Values estimated by a neural network for possibly hypothetical materials (not calculations):

ML-hybrid DFT (HSE06) gives Ag1 S2 Sc1 in Pmm2, orthorhombic an estimated band gap of 1.87 eV.
ML-hybrid DFT (HSE06) predicts that TiCrNiAl in P213 has an estimated band gap of 0.00 eV.
ML-hybrid DFT (HSE06) predicts that Cs3 I9 Y2 in P6_3/mmc, hexagonal has an estimated band gap of 3.57 eV.
ML-hybrid DFT (HSE06) gives B2 Ge1 Mg3 O8 in P2_1/m, monoclinic an estimated band gap of 5.83 eV.
ML-DD-r²SCANH with spin-orbit coupling predicts that Ag1 Au1 Ge1 Ra1 S4 in P2_1, monoclinic has an estimated band gap of 2.43 eV.
ML-hybrid DFT (HSE06) gives Hg3 S4 Zn1 in Pmn2_1, orthorhombic an estimated band gap of 1.00 eV.
ML-hybrid DFT (HSE06) gives Y9MnSn2S18 in P-62m an estimated band gap of 0.00 eV.
ML-hybrid DFT (HSE06) predicts that Li2 Ni6 O7 in Fm-3m, cubic has an estimated band gap of 4.59 eV.